Surrogate-model predictions (not simulated directly):

According to ML-r2SCAN, intermetallic IrY$_{5}$Ag$_{6}$ in Cmmm has a percentage of solar radiation absorbed by an opaque slab of 39.8 %.

At the ML-r2SCAN level, intermetallic Ca$_{2}$Os$_{4}$GaAl$_{3}$ in P$\bar{4}$m2 shows a percentage of solar radiation absorbed by an opaque slab of 39.8 %.

According to ML-r2SCAN, intermetallic CdGaAl in Pnma has a percentage of solar radiation absorbed by an opaque slab of 19.0 %.

According to ML-r2SCAN, Ca3Mg3Ga8 in Immm has a percentage of solar radiation absorbed by an opaque slab of 38.1 %.

According to ML-r2SCAN+rVV10, Ti$_{3}$TeW$_{2}$ in P$\bar{6}$2c has a percentage of solar radiation absorbed by an opaque slab of 42.4 %.

At the ML-r2SCAN level, intermetallic Zn$_{4}$PtTa in I4/mcm shows a percentage of solar radiation absorbed by an opaque slab of 42.8 %.

According to ML-r2SCAN, the gallium palladium antimonide Ga$_{2}$Pd$_{9}$Sb in P4/mmm has a percentage of solar radiation absorbed by an opaque slab of 36.7 %.

At the ML-r2SCAN level, intermetallic Al$_{9}$GaCo$_{8}$Ni$_{9}$ in C2/m shows a percentage of solar radiation absorbed by an opaque slab of 41.2 %.

According to ML-r2SCAN, intermetallic Pd$_{2}$VGa in P4/mmm has a percentage of solar radiation absorbed by an opaque slab of 42.1 %.

At the ML-r2SCAN+rVV10 level, Ba2CuTe in Cmcm shows a percentage of solar radiation absorbed by an opaque slab of 67.0 %.

At the ML-r2SCAN level, FeCo4Ru in P-6 shows a percentage of solar radiation absorbed by an opaque slab of 33.9 %.

According to ML-r2SCAN, intermetallic Sc$_{2}$Pd$_{4}$Zn$_{3}$ in C2/m has a percentage of solar radiation absorbed by an opaque slab of 41.0 %.

At the ML-r2SCAN level, the hafnium titanium arsenide Hf$_{3}$Ti$_{4}$As$_{4}$ in Immm shows a percentage of solar radiation absorbed by an opaque slab of 45.7 %.

At the ML-r2SCAN level, LaPtC in P21/c shows a percentage of solar radiation absorbed by an opaque slab of 52.7 %.

At the ML-r2SCAN level, Nb$_{12}$Ni$_{5}$SnB$_{6}$P$_{4}$ in I4mm shows a percentage of solar radiation absorbed by an opaque slab of 43.1 %.

At the ML-r2SCAN level, intermetallic ZrMn$_{2}$Al$_{5}$ in P2/m shows a percentage of solar radiation absorbed by an opaque slab of 43.2 %.

At the ML-r2SCAN level, Sr$_{2}$Pd$_{3}$AsP$_{2}$ in Immm shows a percentage of solar radiation absorbed by an opaque slab of 54.2 %.

According to ML-r2SCAN, Hf2Li2Sn in Cmmm has a percentage of solar radiation absorbed by an opaque slab of 45.9 %.

At the ML-r2SCAN+rVV10 level, orthorhombic Y4CeSe2 in No. 63 shows a percentage of solar radiation absorbed by an opaque slab of 50.4 %.

According to ML-r2SCAN, intermetallic Fe$_{3}$Co$_{3}$Ni$_{9}$Au$_{2}$ in I4/mmm has a percentage of solar radiation absorbed by an opaque slab of 30.2 %.

At the ML-r2SCAN level, intermetallic Pd$_{6}$Pt$_{11}$RhAu$_{3}$ in Cmc2$_{1}$ shows a percentage of solar radiation absorbed by an opaque slab of 23.2 %.

According to ML-r2SCAN, intermetallic ScRh$_{5}$ in P6/mmm has a percentage of solar radiation absorbed by an opaque slab of 26.1 %.

At the ML-r2SCAN level, YGaCo3Pt in P-62m shows a percentage of solar radiation absorbed by an opaque slab of 38.5 %.

According to ML-r2SCAN, Sr$_{2}$GaSnSb$_{2}$Pd$_{4}$ in P$\bar{4}$m2 has a percentage of solar radiation absorbed by an opaque slab of 37.3 %.